ZnSb2O6 (P42/mnm), interstitial Cu by ML-r2SCAN with HSE06 band edges (remark: further charges may be stable) → transition level above valence band (+1/0) 2.83 eV
La<sub>2</sub>CoIn<sub>8</sub> (No. 123) by ML-r2SCAN meta-GGA → estimated band gap 0.00 eV
trigonal La<sub>2</sub>O<sub>2</sub>S(0001) on top of cubic LaCd(110) by ML-r2SCAN+rVV10 (remark: this method failed a lab check) → work of separation 1.28 J/m²
a-In<sub>0.6</sub>Zn<sub>0.24</sub>Ge<sub>0.1</sub>Sn<sub>0.06</sub>O<sub>1.46</sub> by ML-r2SCAN+rVV10 (remark: a learned potential made the glass) → density 6.40 g/cm³
monoclinic Ni<sub>3</sub>Sn<sub>4</sub>(100) on top of cubic LiI(100) by ML-r2SCAN+rVV10 (remark: this method failed a lab check) → work of separation 0.74 J/m²
Ba<sub>4</sub>NiCu (No. 180) by ML-r2SCAN meta-GGA → estimated band gap 0.00 eV
V<sub>3</sub>NGe (No. 63) by ML-r2SCAN meta-GGA → phonon-limited resistivity at 300 K 62 μΩ cm
CdGaPS (No. 160), (10-14)-oriented surface, from the bulk band edges by ML-HSE06 hybrid DFT → ionization energy 6.00 eV
Al<sub>2</sub>SiO<sub>5</sub> (No. 58), point defect Mg<sub>Al</sub> by ML-DD-RSH-CAM (remark: further charges may be stable) → transition level above valence band (+1/0) 1.18 eV
AgNbO3/K0.5Ag0.5TaO3 on AgSbO3(001) by an ML model of a dielectric-dependent hybrid + SOC (remark: this method failed a lab check) → hole barrier from the first layer into the second 0.62 eV
Tl<sub>3</sub>AlSi<sub>2</sub>Te<sub>6</sub> (No. 163) by ML-r2SCAN+rVV10 (remark: without LO-TO splitting) → highest zone-center phonon 453 cm⁻¹
Al<sub>0.125</sub>Ga<sub>0.875</sub>As<sub>0.25</sub>P<sub>0.75</sub>/In<sub>0.375</sub>Al<sub>0.125</sub>Ga<sub>0.5</sub>As heterostructure on a (001) Al<sub>0.8125</sub>Ga<sub>0.1875</sub>P substrate by ML-HSE06 + SOC (remark: this method failed a lab check) → hole barrier from the first layer into the second -0.67 eV